Crystal	Space group	Method	Mean linear thermal expansion at 300 K by r2SCAN [10⁻⁶/K]
FeScGaIrO₆	P1̄	ML-r2SCAN, quasi-harmonic to first order	6